Estimates for ideal, clean interfaces

## Ca4Sb2O (001) with a CaSb2O6 (10-12) overlayer
surrogate r²SCAN+rVV10 results
work of separation: 1.37 J/m²

## Ni (001) deposited on MoSi2 (110)
surrogate r²SCAN+rVV10 results
remark: this method has passed no lab check, and failed one on pairs that react
work of separation: 4.57 J/m²